Approximate values from a learned model (not first-principles results)

Ba₃Te₂S (C2/c) by ML-r2SCAN with spin–orbit coupling -> spin splitting ΔEVB 0.00 meV
Tl₂Ti₂LiKF₁₄ (P2₁/m) by ML-r2SCAN with spin–orbit coupling -> spin splitting ΔEVB 0.00 meV
Ti₂Ni₂CaO₇ (Imm2) by ML-r2SCAN with spin–orbit coupling -> spin splitting ΔEVB 0.07 meV
InIrSe3 (Pnma) by ML-r2SCAN with spin–orbit coupling -> spin splitting ΔEVB 0.00 meV
S8H32N4O16P4 (P-1) by ML-r2SCAN with spin–orbit coupling -> spin splitting ΔEVB 0.00 meV
MgRbSbS₄ (P2₁/m) by ML-r2SCAN with spin–orbit coupling -> spin splitting ΔEVB 0.00 meV
In₅CuTe₈ (P4̄2m) by ML-r2SCAN with spin–orbit coupling -> spin splitting ΔEVB 0.00 meV
Tm2Tl3BiTe6 (Cmcm) by ML-r2SCAN with spin–orbit coupling -> spin splitting ΔEVB 0.00 meV
C12H10BrNTe (P-1) by ML-r2SCAN with spin–orbit coupling -> spin splitting ΔEVB 0.00 meV
ZnAgRbTe₂ (I4̄m2) by ML-r2SCAN with spin–orbit coupling -> spin splitting ΔEVB 0.10 meV
Pb₈H₂O₃Br₂ (P2) by ML-r2SCAN with spin–orbit coupling -> spin splitting ΔEVB 34.74 meV
CeK₂O₃ (I4̄2d) by ML-r2SCAN with spin–orbit coupling -> spin splitting ΔEVB 4.17 meV
SnGa₂ZnAs₄ (I4̄) by ML-r2SCAN with spin–orbit coupling -> spin splitting ΔEVB 0.07 meV
NbBiSr₂O₆ (C2/m) by ML-r2SCAN with spin–orbit coupling -> spin splitting ΔEVB 0.00 meV
N₁₁H₁₁F₅O₃S (P1̄) by ML-r2SCAN with spin–orbit coupling -> spin splitting ΔEVB 0.00 meV
Ba4Nb2O9 (P63/m) by ML-r2SCAN with spin–orbit coupling -> spin splitting ΔEVB 0.00 meV
As (Amm2) by ML-r2SCAN with spin–orbit coupling -> spin splitting ΔEVB 10.27 meV
K₂SrTe₂O₆ (R3̄m) by ML-r2SCAN with spin–orbit coupling -> spin splitting ΔEVB 0.00 meV
AgEuF₄ (I4₁/amd) by ML-r2SCAN with spin–orbit coupling -> spin splitting ΔEVB 0.00 meV
SnB₄O₇ (P1̄) by ML-r2SCAN with spin–orbit coupling -> spin splitting ΔEVB 0.00 meV
MgGeN₂ (I4̄2d) by ML-r2SCAN with spin–orbit coupling -> spin splitting ΔEVB 0.01 meV
PaKAs₂ (R3̄m) by ML-r2SCAN with spin–orbit coupling -> spin splitting ΔEVB 0.00 meV
Ca₂Rb₃H₄F₃ (Immm) by ML-r2SCAN with spin–orbit coupling -> spin splitting ΔEVB 0.00 meV
Cs2LaPuO6 (P-1) by ML-r2SCAN with spin–orbit coupling -> spin splitting ΔEVB 0.00 meV